Rough figures, taken from calculations and perturbed at random

α-CaF2, defect pair of F-site O and the Ca vacancy / approximate hybrid DFT (HSE06) (remark: O_F–v_Ca(+1) can rearrange into a lower defect; the host may rearrange around O_F–v_Ca(+1); O_F–v_Ca can rearrange into a lower defect; the host may rearrange around O_F(+1); the host may rearrange around v_Ca(0)) / binding energy (positive if they attract) (O_F(+1) + v_Ca(0) → O_F–v_Ca(+1)): 2.99 eV
monoclinic HfO2, defect pair of Hf-site Ba and Hf-site Ba / approximate hybrid DFT (HSE06) (remark: a lower state of Ba_Hf–Ba_Hf(+1) may be missing; the host may rearrange around Ba_Hf(+1); a lower state of Ba_Hf(+1) may be missing; the host may rearrange around Ba_Hf(0)) / binding energy (positive if they attract) (Ba_Hf(0) + Ba_Hf(+1) → Ba_Hf–Ba_Hf(+1)): 1.88 eV
InP, defect pair of In-site Mg and In-site Mg / approximate hybrid DFT (HSE06) / binding energy (positive if they attract) (Mg_In(-1) + Mg_In(-1) → Mg_In–Mg_In(-2)): -0.37 eV
4H-SiC in P63mc, Cl on C's site next to P on C's site / approximate hybrid DFT (HSE06) / binding energy (positive if they attract) (Fermi level at mid-gap): -0.52 eV
diamond-cubic Ge in Fd-3m, Si on Ge's site next to interstitial H / approximate hybrid DFT (HSE06) / binding energy (positive if they attract) (Fermi level at the conduction band's bottom): 0.76 eV
diamond (C), defect pair of a substitutional N atom and a substitutional Si atom / approximate hybrid DFT (HSE06) / binding energy (positive if they attract) (between neutral defects): 1.25 eV
alpha-quartz SiO2, defect pair of Si-site Mg and F in an interstitial position / approximate hybrid DFT (HSE06) (remark: Mg_Si–F_i(-3) may not be converged; Mg_Si–F_i can rearrange into a lower defect; F_i can rearrange into a lower defect) / binding energy (positive if they attract) (Mg_Si(-2) + F_i(-1) → Mg_Si–F_i(-3)): -1.6 eV
tetragonal ZrSiO4 in I4_1/amd, defect pair of Si-site Al and Zr-site Y / approximate hybrid DFT (HSE06) / binding energy (positive if they attract) (Al_Si(0) + Y_Zr(-1) → Al_Si–Y_Zr(-1)): -0.12 eV
Si, defect pair of a substitutional Au atom and H in an interstitial position / approximate hybrid DFT (HSE06) / binding energy (positive if they attract) (Au_Si(0) + H_i(-1) → Au_Si–H_i(-1)): 1.64 eV
bixbyite In2O3 in Ia-3, F on O's site next to N on O's site / approximate hybrid DFT (HSE06) / binding energy (positive if they attract) (F_O(+1) + N_O(+3) → F_O–N_O(+4)): -1.1 eV
monoclinic Ga2O3, defect pair of Ga-site Al and O-site N / approximate hybrid DFT (HSE06) (remark: Al_Ga–N_O(+5) may not be converged; the host may rearrange around Al_Ga–N_O(+5)) / binding energy (positive if they attract) (Fermi level at the host's own trapped hole's level): -0.07 eV
hexagonal BN, defect pair of B-site Be and the N vacancy / approximate hybrid DFT (HSE06) / binding energy (positive if they attract) (Be_B(0) + v_N(+1) + h⁺ → Be_B–v_N(+2)): 2.8 eV
ZnO, defect pair of the O vacancy and the Zn vacancy / approximate hybrid DFT (HSE06) / binding energy (positive if they attract) (Fermi level at the valence band's top): 0.75 eV
GaN, defect pair of Ga-site Fe and Ga-site In / approximate hybrid DFT (HSE06) / binding energy (positive if they attract) (between neutral defects): 0.55 eV
CdTe, defect pair of Cd-site In and the Te vacancy / approximate hybrid DFT (HSE06) / binding energy (positive if they attract) (between neutral defects): 0.71 eV
zinc-blende GaAs in F-43m, Ga on As's site next to Ga on As's site / approximate hybrid DFT (HSE06) / binding energy (positive if they attract) (Ga_As(0) + Ga_As(0) → Ga_As–Ga_As(0)): 1.19 eV
rutile SnO2, defect pair of Sn-site Al and O-site N / approximate hybrid DFT (HSE06) (remark: the host may rearrange around Al_Sn–N_O(0)) / binding energy (positive if they attract) (between neutral defects): 0.74 eV
α-Al2O3 in R-3c, F on O's site next to Mg on Al's site / approximate hybrid DFT (HSE06) / binding energy (positive if they attract) (F_O(-1) + Mg_Al(-1) → F_O–Mg_Al(-2)): -0.3 eV
AlN, defect pair of Al-site B and a native N interstitial / approximate hybrid DFT (HSE06) / binding energy (positive if they attract) (B_Al(0) + N_i(+1) → B_Al–N_i(+1)): 1.12 eV
alpha-quartz GeO2, defect pair of Ge-site Si and H in an interstitial position / approximate hybrid DFT (HSE06) / binding energy (positive if they attract) (between neutral defects): 0.16 eV
2H-WSe2 in P63/mmc, Mo on W's site next to interstitial H / approximate hybrid DFT (HSE06) / binding energy (positive if they attract) (between neutral defects): 0.58 eV
β-Si3N4 in P6_3/m, defect pair of Si-site Hf and Si-site Mg / approximate hybrid DFT (HSE06) / binding energy (positive if they attract) (between neutral defects): 0.64 eV
monoclinic ordered Hf0.5Zr0.5O2 in Pc, defect pair of O-site F and the Zr vacancy, ordered alloy phase / approximate hybrid DFT (HSE06) (remark: F_O–v_Zr can rearrange into a lower defect; v_Zr can rearrange into a lower defect) / binding energy (positive if they attract) (F_O(+1) + v_Zr(-4) → F_O–v_Zr(-3)): 1.66 eV
cubic Y2O3 in Ia-3, defect pair of Y-site Ge and H in an interstitial position / approximate hybrid DFT (HSE06) / binding energy (positive if they attract) (Ge_Y(+1) + H_i(+1) → Ge_Y–H_i(+2)): 0.79 eV
monoclinic ZrO2 in P21/c, Hf on Zr's site next to Ta on Zr's site / approximate hybrid DFT (HSE06) / binding energy (positive if they attract) (Fermi level at the host's own trapped hole's level): -0.08 eV
zircon-type HfSiO4, defect pair of Hf-site Ti and the Si vacancy / approximate hybrid DFT (HSE06) (remark: the host may rearrange around Ti_Hf–v_Si(+1); a lower state of Ti_Hf–v_Si(+1) may be missing; Ti_Hf–v_Si can rearrange into a lower defect; v_Si(0) can rearrange into a lower defect; v_Si can rearrange into a lower defect) / binding energy (positive if they attract) (Ti_Hf(+1) + v_Si(0) → Ti_Hf–v_Si(+1)): 3.08 eV
2H-MoS2, defect pair of S-site O and S-site O / approximate hybrid DFT (HSE06) / binding energy (positive if they attract) (O_S(0) + O_S(0) → O_S–O_S(0)): 0.44 eV
zinc blende Si0.5Ge0.5, defect pair of Si-site As and the Si vacancy, ordered alloy phase / approximate hybrid DFT (HSE06) (remark: As_Si–v_Si(-1) can rearrange into a lower defect) / binding energy (positive if they attract) (As_Si(+1) + v_Si(-2) → As_Si–v_Si(-1)): 0.87 eV
monoclinic InGaZnO4 in P2/m, defect pair of Zn-site Al and Zn-site Al, ordered alloy phase / approximate hybrid DFT (HSE06) / binding energy (positive if they attract) (Fermi level at the conduction band's bottom): -0.57 eV
MgO, defect pair of Mg-site Ga and Mg-site Sc / approximate hybrid DFT (HSE06) / binding energy (positive if they attract) (Ga_Mg(-1) + Sc_Mg(0) → Ga_Mg–Sc_Mg(-1)): 0.61 eV
ZnTe, defect pair of Zn-site Al and Te-site Cl / approximate hybrid DFT (HSE06) (remark: the host may rearrange around Al_Zn–Cl_Te(0); Al_Zn–Cl_Te can rearrange into a lower defect) / binding energy (positive if they attract) (between neutral defects): 1.52 eV
A-La2O3, defect pair of La-site Hf and H in an interstitial position / approximate hybrid DFT (HSE06) (remark: a level of Hf_La–H_i(-2) may be missing) / binding energy (positive if they attract) (Hf_La(-1) + H_i(-1) → Hf_La–H_i(-2)): -0.17 eV